Machine-learning estimates, not calculations

ML-estimated r2SCAN+rVV10 gives Pm-3m CuAu3(111) on Cmcm MgTi2O5(001) (remark: this method failed a lab check: work of separation) a work of separation of 0.82 J m⁻².